formula & symmetry & case & functional & remark & transition level ε(0/-1) measured down from the CBM [eV] \\
\hline
MoBaO$_4$ & No. 88 & H interstitial & ML-DD-RSH-CAM & further charges may be stable & 1.12 \\
Ga2AsP & R3m & As vacancy & ML-r2SCAN+rVV10 with HSE06 band edges & further charges may be stable & 1.01 \\
Ge3O4 & P42/mbc & N on O's site & ML-r2SCAN with HSE06 band edges & further charges may be stable & 2.50 \\
CaAgO$_2$ & No. 12 & Ag vacancy & ML-DFT-HSE06 & further charges may be stable & 0.73 \\
BeCd$_2$O$_2$S & No. 36 & substitutional Li on the Be site & ML-DFT-HSE06 & further charges may be stable & 1.56 \\
Na2AlCuP4S12 & P1 & P vacancy & ML-r2SCAN with HSE06 band edges & further charges may be stable & 1.80 \\
Al$_2$Ta$_2$BaSi$_3$O$_{15}$ & No. 1 & O vacancy & ML-r2SCAN with HSE06 band edges & further charges may be stable & 0.37 \\
BaSe$_3$ & No. 113 & H interstitial & ML-r2SCAN+rVV10 with HSE06 band edges & further charges may be stable & 0.83 \\
Ba4Hf3O10 & I4/mmm & Nb on Hf's site & ML-DD-RSH-CAM & further charges may be stable & 1.08 \\
ZnBeS$_2$ & No. 26 & S vacancy & ML-DD-RSH-CAM & further charges may be stable & 1.08 \\
SnIn$_4$S$_7$ & No. 7 & substitutional Mg on the In site & ML-DFT-HSE06 & further charges may be stable & 1.94 \\
Au$_2$O$_3$ & No. 43 & substitutional Li on the O site & ML-DFT-HSE06 & further charges may be stable & 0.68 \\
Ba2Ca4Mg3As6 & I41md & C on As's site & ML-DFT-HSE06 & further charges may be stable & 1.06 \\
Ga6PtS9Cl2 & P4/n & Cl vacancy & ML-DFT-HSE06 & further charges may be stable & 0.99 \\
Ga$_2$S$_3$ & No. 44 & substitutional Mg on the Ga site & ML-r2SCAN with HSE06 band edges & further charges may be stable & 1.82 \\
Ca3Al2N4 & C2/c & Al on Ca's site & ML-DD-RSH-CAM & further charges may be stable & 0.64 \\